# Learned estimates of DFT results (not calculations)

crystal, space group, method, imaginary part of the interband dielectric function at 0.75 eV
Cu-Ni-Rh compound CuNiRh6, "P6_3/mmc, no. 194", ML-r2SCAN, 130
scandium aluminum selenide Sc3Al2Se6, "C2/m, no. 12", ML-r2SCAN+rVV10, 8
iron aluminum germanide Fe4Al4Ge, "P4/m, no. 83", ML-r2SCAN, 37
Ho-Cu-Mo compound HoCuMo, "Pnma, no. 62", ML-r2SCAN, 50